These calculated values have been blurred a little, so none is exact.

Modelling interstitial silver (Ag$_{\mathrm{i}}$) diffusion in tetragonal germanium oxide (P4$_2$/mnm, rutile, +1 charge state) with approximate r2SCAN, one finds that the migration barrier (along [0 0 1]) is about 0.3 eV.
For the hole barrier from the first layer into the second of the AlP/AlAs$_{1-x}$P$_x$ (x = 0.4375) heterojunction, pseudomorphic on AlP(001), approximate HSE06 with spin–orbit coupling yields -0.7 eV.
The approximate r2SCAN+rVV10 data give the unrelaxed work of separation for monolayer ZrSe3 on Al(100) (remark: the sheet didn't stay whole) as about 1.34 J/m².
In the case of P in a void of the film (site 3, with 4 Ti and 4 Si as neighbours) at a contact of amorphous Ti0.50Si0.50 on Si, sample 17, the shift of the electron barrier from approximate r2SCAN (VASP, relaxed) is 0.0 eV.
Within approximate r2SCAN, the transition level above valence band (+2/0) for a complex of silicon incorporated on the aluminum sublattice and silicon incorporated on the aluminum sublattice in θ-aluminium oxide (C2/m) comes to about 4.5 eV.
For reference, the approximate HSE06 migration barrier (in all three dimensions) for interstitial phosphorus (P$_{\mathrm{i}}$) diffusion in cubic gallium(III) antimonide (F-43m, zinc-blende, -1 charge state) (remark: The final single points moved r2SCAN's barrier by +0.25 eV, so it depends on the k-points, or on which electronic state a run finds) is about 0.93 eV.
The approximate r2SCAN+rVV10 with HSE06 band edges value of the valence offset (film less substrate) for 4H SiC(10-10) deposited on Cs$_2$P$_3$(001) is about -1.56 eV.
With the approximate PBE0 functional, the transition level above valence band (0/-2) for Al on Si's site next to As on Si's site in alpha-quartz SiO2 (P3221) works out to about 5.41 eV.
Approximate r2SCAN predicts the migration barrier (within the (0 0 1) plane) for S migration by the interstitial mechanism in AlN (P63mc, wurtzite, charge -2) (remark: r2SCAN's barrier changed by +0.35 eV from the smaller supercell to the larger, so it may not be converged in the cell's size) to be 1.34 eV.
In approximate r2SCAN+rVV10 with HSE06 band edges, the hole barrier from the lower sheet into the upper associated with SnSe$_2$/CdI$_2$ bilayer (remark: this method failed a lab check: barrier for holes) is about -0.92 eV.
If approximate r2SCAN+rVV10 with HSE06 band edges is used for F-43m ZnSe(110) on P63/mmc MoSe2(0001), the resulting valence offset (film less substrate) is about -0.87 eV.
The entry for Mg on Hf's site next to a vacancy of O in HfO2 (Pca21) (remark: the host may rearrange around Mg_Hf–v_O(+2)) records the approximate PBE0 transition level above valence band (+2/0) as about 1.37 eV.
Within the approximate HSE06 with spin–orbit coupling approximation, the hole barrier from the first layer into the second for MgSe/Zn0.6875Cd0.3125S0.25Te0.75 on MgSe(110) takes the value -1.79 eV.
